| formula | functional | remark | electron barrier height [eV] |
|---|---|---|---|
| CaGe–InAs (110) interface | ML-r2SCAN with HSE06 band edges | this method failed a lab check | -0.66 |
| ZrNi2Ga–GaN (000-1) interface | ML-r2SCAN with HSE06 band edges | this method failed a lab check | 1.03 |
| YC2–BeTe (001) interface | ML-r2SCAN with HSE06 band edges | this method failed a lab check | 1.32 |
| ScNi–AlGaN2 (10-10) interface | ML-r2SCAN with HSE06 band edges | this method failed a lab check | 1.53 |
| Sc3Si5 on AlGaN2(0001) | ML-r2SCAN with HSE06 band edges | this method failed a lab check | 1.63 |
| Hf5Si3 on AlN(000-1) | ML-r2SCAN with HSE06 band edges | this method failed a lab check | 2.43 |
| YGe–AlGaAs2 (001) interface | ML-r2SCAN with HSE06 band edges | this method failed a lab check | 0.63 |
| Ti4P3–N-terminated diamond (111) interface | ML-r2SCAN with HSE06 band edges | this method failed a lab check | 1.34 |
| Rh2P on InAlP2(110) | ML-r2SCAN with HSE06 band edges | this method failed a lab check | 1.04 |
| LaIr2–ZnO (000-1) interface | ML-r2SCAN with HSE06 band edges | this method failed a lab check | 0.05 |
| La3Se4–β-Ga2O3 (010) interface | ML-r2SCAN with HSE06 band edges | this method failed a lab check | 0.07 |
| ZrNi2Ga–Si (110) interface, with interfacial S | ML-r2SCAN with HSE06 band edges | this method failed a lab check | 0.36 |
| La4Rh3–InGaP2 (110) interface | ML-r2SCAN with HSE06 band edges | this method failed a lab check | 0.73 |
| InBi–diamond (110) interface | ML-r2SCAN with HSE06 band edges | this method failed a lab check | 4.09 |
| Lu5Si3–Ge (100) interface | ML-r2SCAN with HSE06 band edges | this method failed a lab check | 0.27 |
| Pt3Pb on β-Ga2O3(100) | ML-r2SCAN with HSE06 band edges | this method failed a lab check | 0.63 |
| HfRh on GaN(10-10) | ML-r2SCAN with HSE06 band edges | this method failed a lab check | 0.65 |
| V3Ge–4H-SiC (0001) interface | ML-r2SCAN with HSE06 band edges | this method failed a lab check | 0.90 |
| ZrRu–AlN (0001) interface | ML-r2SCAN with HSE06 band edges | this method failed a lab check | 2.52 |
| YPd3–4H-SiC (000-1) interface | ML-r2SCAN with HSE06 band edges | this method failed a lab check | 1.48 |
| NiZn–3C-SiC (100) interface | ML-r2SCAN with HSE06 band edges | this method failed a lab check | 0.64 |
| AuCu3–InAlAs2 (110) interface | ML-r2SCAN with HSE06 band edges | this method failed a lab check | 0.63 |
| Ti3Pd5–Si (100) interface | ML-r2SCAN with HSE06 band edges | this method failed a lab check | 0.51 |
| TaSn2–c-BN (001) interface | ML-r2SCAN with HSE06 band edges | this method failed a lab check | 3.03 |
| PtSn2–Ga2AsSb (001) interface | ML-r2SCAN with HSE06 band edges | this method failed a lab check | 0.21 |
| MgRh on Si(001) | ML-r2SCAN with HSE06 band edges | this method failed a lab check | 0.53 |
| ScGe–4H-SiC (0001) interface | ML-r2SCAN with HSE06 band edges | this method failed a lab check | 1.18 |
| HfOs–β-Ga2O3 (010) interface | ML-r2SCAN with HSE06 band edges | this method failed a lab check | 0.06 |
| HfGe2–Si (100) interface, with interfacial Ge | ML-r2SCAN with HSE06 band edges | this method failed a lab check | 0.29 |
| Ti2AlC–ZnO (000-1) interface | ML-r2SCAN with HSE06 band edges | this method failed a lab check | -0.15 |
| ScRh–Si (100) interface, with interfacial W | ML-r2SCAN with HSE06 band edges | this method failed a lab check | 0.27 |
| ScPt3–InAlP2 (001) interface | ML-r2SCAN with HSE06 band edges | this method failed a lab check | 0.99 |